Approximate values: calculated results with some random noise added.

Estimated E_bind ((Sc_{Hf}-Si_{Hf})^3- from Sc_{Hf}^1- + Si_{Hf}^2-, energy released on pairing) for Sc on Hf's site next to Si on Hf's site in monoclinic HfO2 (P21/c) (remark: some electrons of Sc_Hf–Si_Hf(-3) may be the host's own; some electrons of Si_Hf(-2) may be the host's own) (approximate HSE06): about 0.2 eV.
The short answer is that the approximate r2SCAN E_mig within the (0 0 1) plane for Au_{i} migration in beryllium monoxide (No. 186, wurtzite, q = +1) is about 1.15 eV.
The predicted work of separation for orthorhombic NiGe (001) on top of tetragonal NiSi3P4 (100) (remark: this method failed a lab check: work of separation), using approximate r²SCAN+rVV10, is 1.51 J m-2.
What does approximate HSE06 + SOC give for the conduction band offset Ec(AlAs0.9375Sb0.0625) − Ec(Zn0.4375Mg0.5625S0.5625Se0.4375) of the junction between Zn0.4375Mg0.5625S0.5625Se0.4375 and AlSb0.0625As0.9375 on a (110) GaAs substrate (remark: this method failed a lab check: barrier for electrons)? about -0.3 eV.
Approximate r2SCAN | substitutional Te on Ge or Si sites at the Si0.5Ge0.5/Ge(001) interface (sheet concentration of 0.78×10¹⁴ atoms/cm²) (remark: the alloy is an ordered stand-in) | dopant energy at the interface relative to that in bulk Si0.5Ge0.5 | about 0.14 eV
For the E_bind (neutral defects, energy released on pairing) of a H–Si defect pair (H_{i}–Si_{Ga}) in CuAu-I ordered InGaAs2 (ordered alloy structure), approximate HSE06 yields about 0.2 eV.
In the approximate HSE06 description of a N–Al defect pair (N_{O}–Al_{Y}) in cubic yttrium sesquioxide, the metastable transition level ε(2+/1+) measured from the VBM is about 2.79 eV.
The approximate PBE0 number for the E_bind ((Si_{Hf}-Sr_{Hf})^4- from Si_{Hf}^2- + Sr_{Hf}^2-, energy released on pairing) of a Sr–Si defect pair (Sr_{Hf}–Si_{Hf}) in o-hafnium(IV) oxide (No. 29) (remark: some electrons of Si_Hf–Sr_Hf(-4) may be the host's own) is about 0.03 eV.
Q: What is the approximate HSE06 + SOC conduction band offset Ec(MgS0.0625Se0.5625Te0.375) − Ec(Hg0.25Cd0.75Se) for the junction between Cd0.75Hg0.25Se and MgS0.0625Se0.5625Te0.375 on a (001) GaSb substrate? A: about 1.42 eV.
The approximate r2SCAN functional places the E_bind of the vacancy-impurity complex (attractive if > 0) for vacancy-mediated Mg diffusion on the Ta sublattice in elemental tantalum (No. 229, bcc) at 0.2 eV.
The approximate PBE0 transition level ε(3+/2+) measured from the VBM for a N–Hf defect pair (N_{O}–Hf_{Si}) in quartz (silicon(IV) oxide) (No. 154) (remark: Hf_Si–N_O(+3) may not be converged) is 0.75 eV.
Approximate HSE06 puts the E_bind (Fermi level at the valence band maximum, energy released on pairing) for a Sr–Hf defect pair (Sr_{La}–Hf_{Al}) in rhombohedral lanthanum aluminium oxide (No. 167) at about 0.45 eV.
The approximate r²SCAN+rVV10 value of the work of separation for cubic SrMg (111) on top of fcc Ag (111) is about 1.71 J m-2.
